Estimates from a network trained on simulations (not first-principles results)

When a missing Be atom (v(Be)) in clinobarylite (BaBe2O7Si2) is calculated with ML-r2SCAN with HSE06 band edges (remark: further charges may be stable), the transition level above valence band (0/-1) is 1.93 eV.